Estimated by a model fitted to DFT

1. bcc W(111) on a Zr5Te4(110) substrate: ML-r²SCAN+rVV10 work of interfacial separation 2.19 J/m^2
2. Bi4Se3(0001) on an Al(110) substrate: ML-r²SCAN+rVV10 work of interfacial separation 0.63 J/m^2
3. YIr2(110) on a RuTe2(110) substrate: ML-r²SCAN+rVV10 (remark: this method failed a lab check: work of separation) work of interfacial separation 2.75 J/m^2
4. Pd(100) on an YGa2(0001) substrate: ML-r²SCAN+rVV10 work of interfacial separation 4.09 J/m^2